Estimated by a model fitted to DFT

{"compound": "cubic CaO(100)/tetragonal Sr2ZnN2(110)", "method": "ML-r2SCAN+rVV10", "work of separation [J/m²]": 0.6}
{"compound": "bcc Cr(110)/orthorhombic CaBr2(010)", "method": "ML-r2SCAN+rVV10", "remark": "this method failed a lab check: work of separation", "work of separation [J/m²]": 0.7}
{"compound": "VB(111)/Li(110) interface", "method": "ML-r2SCAN+rVV10", "remark": "this method has passed no lab check, and failed one on pairs that react", "work of separation [J/m²]": 2.2}
{"compound": "trigonal GeO2(10-10)/rhombohedral RbLuO2(0001)", "method": "ML-r2SCAN+rVV10", "work of separation [J/m²]": 1}
{"compound": "orthorhombic ScSi(001)/cubic Ba3SnO(111)", "method": "ML-r2SCAN+rVV10", "work of separation [J/m²]": 1.5}
{"compound": "Nb2O5(110)/AgMg(110) interface", "method": "ML-r2SCAN+rVV10", "remark": "this method failed a lab check: a work of adhesion's change between two substrates", "work of separation [J/m²]": 1.4}
{"compound": "rhombohedral Ti8C5(0001)/cubic YSb(100)", "method": "ML-r2SCAN+rVV10", "work of separation [J/m²]": 2.5}
{"compound": "tetragonal MgF2(100)/zircon-type TbPO4(100)", "method": "ML-r2SCAN+rVV10", "work of separation [J/m²]": 0.8}
{"compound": "β-Ta2N(0001)/orthorhombic Ba5Sb4(201)", "method": "ML-r2SCAN+rVV10", "remark": "this method failed a lab check: work of separation", "work of separation [J/m²]": 2.2}
{"compound": "α-W(110)/cubic HfN(100)", "method": "ML-r2SCAN+rVV10", "work of separation [J/m²]": 3.7}
{"compound": "cubic CoSi2(111)/tetragonal PdHg(110)", "method": "ML-r2SCAN+rVV10", "work of separation [J/m²]": 2.2}
{"compound": "cubic ZrRu(110)/cubic Si(100)", "method": "ML-r2SCAN+rVV10", "remark": "this method failed a lab check: work of separation", "work of separation [J/m²]": 3.5}
{"compound": "tetragonal Nb4N5(100)/chalcopyrite CuInTe2(001)", "method": "ML-r2SCAN+rVV10", "remark": "this method failed a lab check: work of separation", "work of separation [J/m²]": 1.5}
{"compound": "TaN(10-10) [P-62m]/cubic YZn(100)", "method": "ML-r2SCAN+rVV10", "work of separation [J/m²]": 3.9}
{"compound": "tetragonal CoPt(001)/body-centered cubic Nb(110)", "method": "ML-r2SCAN+rVV10", "work of separation [J/m²]": 5.5}
{"compound": "Ta-terminated ε-TaN-structured TaN(0001)/Cd(0001) interface", "method": "ML-r2SCAN+rVV10", "remark": "this method has passed no lab check, and failed one on pairs that react", "work of separation [J/m²]": 3.4}
{"compound": "orthorhombic perovskite BaTiO3(100)/trigonal La2O2Se(01-11)", "method": "ML-r2SCAN+rVV10", "work of separation [J/m²]": 1.5}
{"compound": "B2 NdHg(111)/tetragonal FePt(001)", "method": "ML-r2SCAN+rVV10", "work of separation [J/m²]": 3.3}
{"compound": "R-3m Sr3P2O8(0001) on C2/m In2Si2O7(010)", "method": "ML-r2SCAN+rVV10", "work of separation [J/m²]": 1.3}
{"compound": "orthorhombic IrGe(011)/hexagonal Mg(0001)", "method": "ML-r2SCAN+rVV10", "work of separation [J/m²]": 2.2}
{"compound": "orthorhombic ScGe2(010)/tetragonal Nb5Se4(110)", "method": "ML-r2SCAN+rVV10", "work of separation [J/m²]": 1.5}
{"compound": "monoclinic InTaO4(010)/polar orthorhombic ZrO2(110)", "method": "ML-r2SCAN+rVV10", "work of separation [J/m²]": 1.9}
{"compound": "Al-terminated Ti2AlC(0001)/K(110) interface", "method": "ML-r2SCAN+rVV10", "remark": "this method has passed no lab check, and failed one on pairs that react", "work of separation [J/m²]": 0.7}
{"compound": "rhombohedral Bi(0001)/tetragonal ZnGeP2(110)", "method": "ML-r2SCAN+rVV10", "remark": "this method failed a lab check: work of separation", "work of separation [J/m²]": 0.5}
{"compound": "orthorhombic LaYO3(100)/monoclinic XeF4(10-2)", "method": "ML-r2SCAN+rVV10", "work of separation [J/m²]": 2}